Surrogate-model predictions

SiC, Mo on C moving with a neighbouring V_C in the +3 charge state, 4H
functional: ML-predicted r2SCAN
migration barrier: 5.2 eV

monoclinic ZrO2, interstitial W carrying total charge +3
functional: ML-estimated HSE06
kinetic barrier to long-range diffusion: 2.66 eV